Machine-learning estimates, not calculations

A complex of a cadmium atom occupying a gallium site and substitutional selenium on the nitrogen sublattice in wurtzite GaN was studied in ML-predicted HSE06 (remark: shallow levels aren't counted), where its ε(+1/0) measured down from the conduction band edge equals 3.05 eV. Within ML-predicted HSE06, Be on the Si sublattice directly beside the Si_N substitutional defect in β-Si3N4 (remark: shallow levels aren't counted) is found to have a distance of the +1/0 level below the conduction band of 3.25 eV. A Mn atom occupying a W site next to interstitial Li in 2H-WSe2 (P63/mmc) was studied in ML-predicted HSE06 (remark: shallow levels aren't counted), where its transition level below conduction band (+1/0) equals 0.96 eV. Within ML-HSE06, substitutional fluorine on the silicon sublattice next to selenium in place of one silicon atom in diamond cubic Si (Fd-3m) (remark: shallow levels aren't counted) is found to have a CBM-referenced depth of ε(+1/0) of 0.24 eV.